Values estimated by a neural network for real and hypothetical materials (not first-principles results)

Q: What does ML-r2SCAN+rVV10 shifted to the HSE06 gap give for Au₂Cl₈CsIr (No. 2)?
A: The predicted E_onset − Eg is 0.041 eV.

Task: estimate the ML-r2SCAN shifted to the HSE06 gap result for AgHfMoO6 (C2/c).
Answer: predicted E_onset − Eg 0.107 eV

Task: estimate the ML-r2SCAN+rVV10 shifted to the HSE06 gap result for Ba2LaTaS6 (Fm-3m).
Answer: predicted E_onset − Eg 0.228 eV

Q: What does ML-r2SCAN+rVV10 shifted to the HSE06 gap give for AsCsS₄Zn (No. 140)?
A: The predicted E_onset − Eg is 0.481 eV.